Predictions of a model fitted to DFT for known or invented materials

## CdGeMgO4 in Pnma, orthorhombic, carriers: electrons
ML-HSE06 with spin-orbit coupling where it matters results
mean electron mass: 0.3 electron masses

## BeF6Li4 in Cc, monoclinic
ML-r²SCAN results
mean electron mass: 0.7 electron masses

## C2Li6N8O4 in P-1
ML-r2SCAN+rVV10 results
mean electron mass: 7 electron masses

## Ba2CrO6Pm in C2/m, monoclinic
ML-r2SCAN+U results
mean electron mass: 1.4 electron masses

## AgB2O6Zr in C2/c, monoclinic
ML-r²SCAN results
mean electron mass: 6 electron masses

## Y3Zr2VO12 in P21/c
ML-r2SCAN+U results
mean electron mass: 11 electron masses

## Cl6Li2PuTl in P321, trigonal
ML-r2SCAN+U+rVV10 results
mean electron mass: 34 electron masses

## Au21S15SeTl7 in P-1, triclinic
ML-r²SCAN results
mean electron mass: 0.6 electron masses